# Output of a DFT surrogate for materials that may not exist

| compound | space group | case | functional | work function [eV] |
|---|---|---|---|---|
| Sc3HfC2(10-12) surface | P-3m1 | - | ML-r²SCAN | 3.3 |
| HfNi2Rh | Cmcm | (001) surface | ML-r²SCAN | 4.6 |
| YZr2N3(001) surface | P4/nmm | - | ML-r²SCAN | 1.7 |
| LaCeNb2Si2(101) surface | P-421m | - | ML-r²SCAN | 3.0 |
| Nb2CrSi2(110) surface | P4/mbm | - | ML-r²SCAN | 4.3 |
| Ba5AlSb3(10-11) surface | P63/mcm | - | ML-r²SCAN | 2.5 |
| La2CSe | C2/m | (001) surface | ML-r²SCAN | 3.8 |
| La7Sb2Br6(111) surface | Fm-3m | - | ML-r²SCAN | 2.8 |